Estimated by a model fitted to DFT

Q: What does ML-estimated r²SCAN+rVV10 give for a film of Mo(110) on hexagonal CdSe(10-10) (remark: this method failed a lab check: work of separation)?
A: The separation work is 1.89 J/m^2.

Task: estimate the ML-estimated r²SCAN+rVV10 result for P31c Si3N4(10-10) on P21/c Ca3WO6(010).
Answer: separation work 3.17 J/m^2

Task: estimate the ML-estimated r²SCAN+rVV10 result for a film of IrGe4(10-10) on Sc5Ge3(10-11).
Answer: separation work 2.37 J/m^2

Task: estimate the ML-estimated r²SCAN+rVV10 result for a film of Ru(0001) on Ta2N(11-2-1).
Answer: separation work 5.02 J/m^2

Task: estimate the ML-estimated r²SCAN+rVV10 result for P4/mmm FeNi(001) on Im-3m K(111).
Answer: separation work 0.92 J/m^2

Q: What does ML-estimated r²SCAN+rVV10 give for a film of TaSi2(10-10) on WS2(0001) (remark: this method failed a lab check: work of separation)?
A: The separation work is 0.86 J/m^2.

Task: estimate the ML-estimated r²SCAN+rVV10 result for a film of cubic La(111) on LaGa2(0001).
Answer: separation work 2.71 J/m^2

Task: estimate the ML-estimated r²SCAN+rVV10 result for a film of Zr5Al3C(10-10) on NaTmS2(10-14) (remark: this method failed a lab check: work of separation).
Answer: separation work 1.34 J/m^2

Q: What does ML-estimated r²SCAN+rVV10 give for R-3m RbHoSe2(10-11) on Pnma BaCO3(001)?
A: The separation work is 0.55 J/m^2.

Q: What does ML-estimated r²SCAN+rVV10 give for a film of CdSiAs2(110) on AgAuF4(110)?
A: The separation work is 1.06 J/m^2.

Q: What does ML-estimated r²SCAN+rVV10 give for Ccce AuSn4(010) on I41/amd TbAsO4(110) (remark: this method failed a lab check: work of separation)?
A: The separation work is 0.44 J/m^2.

Task: estimate the ML-estimated r²SCAN+rVV10 result for a film of AgLaOS(102) on Gd3BiO3(100).
Answer: separation work 1.4 J/m^2

Task: estimate the ML-estimated r²SCAN+rVV10 result for a film of Zr5Al3C(0001) on LaSeF(0001) (remark: this method failed a lab check: work of separation).
Answer: separation work 1.82 J/m^2

Q: What does ML-estimated r²SCAN+rVV10 give for a film of PdCoO2(01-12) on Pt(110)?
A: The separation work is 2.56 J/m^2.

Q: What does ML-estimated r²SCAN+rVV10 give for a film of PrN(100) on LaAsTe(001)?
A: The separation work is 0.81 J/m^2.

Task: estimate the ML-estimated r²SCAN+rVV10 result for a film of PbS(100) on RuSi(100).
Answer: separation work 1.36 J/m^2

Q: What does ML-estimated r²SCAN+rVV10 give for a film of YSe(100) on FeAs2(101) (remark: this method failed a lab check: work of separation)?
A: The separation work is 1.95 J/m^2.

Task: estimate the ML-estimated r²SCAN+rVV10 result for a film of TaB(111) on Bi(0001).
Answer: separation work 1.44 J/m^2

Q: What does ML-estimated r²SCAN+rVV10 give for a film of FeB(110) on LuRh2(110)?
A: The separation work is 4.28 J/m^2.

Q: What does ML-estimated r²SCAN+rVV10 give for a film of TaTe2(20-1) on Sm(0001)?
A: The separation work is 1.97 J/m^2.

Q: What does ML-estimated r²SCAN+rVV10 give for a film of LaRh2(111) on Li2Te(110) (remark: this method failed a lab check: work of separation)?
A: The separation work is 0.96 J/m^2.

Task: estimate the ML-estimated r²SCAN+rVV10 result for Fd-3m LaPt2(100) on P63/m Nb3Te4(10-10).
Answer: separation work 1.79 J/m^2

Task: estimate the ML-estimated r²SCAN+rVV10 result for Fm-3m YSe(100) on P-3m1 CaZn2As2(10-11) (remark: this method failed a lab check: work of separation).
Answer: separation work 0.81 J/m^2

Task: estimate the ML-estimated r²SCAN+rVV10 result for a film of NbC(100) on Si2N2O(110) (remark: this method failed a lab check: work of separation).
Answer: separation work 1.33 J/m^2